Surrogate-model predictions for materials that may not exist (not simulated directly).

| formula | symmetry | case | theory | remark | result |
|---|---|---|---|---|---|
| Be0.9Si0.1O1.1 in contact with GaN | - | - | ML-r2SCAN with hybrid band edges | a learned potential made the glass; this method failed a lab check | conduction band discontinuity ΔEc (positive if higher in Be0.9Si0.1O1.1) 3.31 eV |
| junction between In0.375Ga0.625As0.3125P0.6875 and In0.25Al0.75As, (001) orientation, at the in-plane lattice constant of AlAs0.6875Sb0.3125 | - | - | ML-HSE06 with spin–orbit coupling | this method failed a lab check | conduction band discontinuity ΔEc (positive if higher in In0.25Al0.75As) 0.42 eV |
| MnSb2S4 | R-3m | - | ML-r2SCAN+rVV10 | without LO-TO splitting | maximum zone-center phonon frequency (no LO-TO splitting) 305 cm⁻¹ |
| W6AlK5O22 | C2 | - | ML-DFT-HSE06 | - | high-frequency dielectric constant 2.91 |
| Na3AgO2(110) covered by cubic ZrO2(111) | - | - | ML-r2SCAN+rVV10 | this method failed a lab check | work of separation per unit area 1.15 J m⁻² |
| ordered Hg0.5Zn0.5BeS2 | I-42m | Zn-on-Hg antisite (Zn_Hg) | ML-r2SCAN+rVV10 with HSE06 band edges | further charges may be stable | ε(0/+1) − Ev 0.01 eV |
| a-Ga0.86Si0.14O1.57 | - | - | ML-r2SCAN+rVV10 | a learned potential made the glass | ΔEf -2.14 eV atom⁻¹ |
| Au3Ag6Ga3Ta2O17 | P-1 | Au and Ga on each other's sites, charge: 0 | ML-DFT-r2SCAN | - | ΔE for site exchange of a nearby atom pair 1.41 eV |
| Cr2NiBaO8 | P6_3/mmc | - | ML-r2SCAN+U+rVV10 | - | shear modulus G 32.9 GPa |
| ErNaS2 | R-3m | (10-11) slab, from the bulk band edges | ML-DFT-r2SCAN | 4f levels left out | ionization potential (IP) 5.36 eV |
| V5GeB2 | I4/mcm | - | ML-DFT-r2SCAN | without LO-TO splitting | maximum zone-center phonon frequency (no LO-TO splitting) 663 cm⁻¹ |
| HfSc3Rb3Se8 | C2/m | (11-1) slab | ML-r2SCAN+rVV10 | - | ionization potential (IP) 4.74 eV |